Output of a DFT surrogate

Calculations on a-As39Ga44Ge17 with an ML model of a learned potential yield a density of 4.84 g/cm^3.

Calculations on the β-(Al0.625Ga0.375)2O3/β-Ga2O3 heterojunction, strained to β-Ga2O3 (−201) with an ML model of a dielectric-dependent hybrid+SOC (remark: this method failed a lab check) yield a barrier height for holes going from the first layer to the second layer of -0.26 eV.

Calculations on Ba6CaMg2Ge4As10 (R-3m, no. 166) with ML-r2SCAN+rVV10 yield an effective hole mass of 0.98 m_0.

Calculations on a-Si0.87Mg0.13O1.87 with an ML model of a learned potential yield a density of 2.25 g/cm^3.